Crystal  Symmetry  Theory  Photon energy hν at the 10 per micron onset of direct absorption [eV]
C2H14Mn2N2O10As2  P1  ML-r2SCAN+U+rVV10 shifted to the HSE06 gap  6.70
ZnPdIrO6  P-31c  ML-r2SCAN shifted to the HSE06 gap  1.80
Ba2Pa2O7  Fd-3m  ML-r2SCAN shifted to the HSE06 gap  5.60
C38H8F20V2N2O8  P-1  ML-r2SCAN+rVV10 shifted to the HSE06 gap  2.86
BiCr(AsO3)2  R-3  ML-r2SCAN+U shifted to the HSE06 gap  4.31
Rb2NaB3F12  R-3m  ML-r2SCAN shifted to the HSE06 gap  10.62
SrCa3Zr4O12  Pm  ML-r2SCAN shifted to the HSE06 gap  6.09
CsKZrS3  C2/c  ML-r2SCAN+rVV10 shifted to the HSE06 gap  3.41